Values estimated by a neural network for materials that may not exist.

monolayer MoS2 on Sb(01-12) by ML-r²SCAN+rVV10 => Wad (unrelaxed) 0.36 J m-2